Approximate values from a learned model for possibly hypothetical materials (not simulated directly).

BaZnS2 (space group Pmc21) was studied in ML-hybrid DFT (HSE06), where its high-frequency dielectric constant ε∞ equals 5.1.
CuGaSeZn (space group I212121) was studied in ML-hybrid DFT (HSE06), where its high-frequency dielectric constant ε∞ equals 11.
Within ML-HSE06, on the structure from r2SCAN, V8O21 (space group No. 1) is found to have a high-frequency dielectric constant ε∞ of 4.8.
Ga2H2Cl2O5 (space group P21/c) was studied in ML-DFT (r2SCAN), where its high-frequency dielectric constant ε∞ equals 2.8.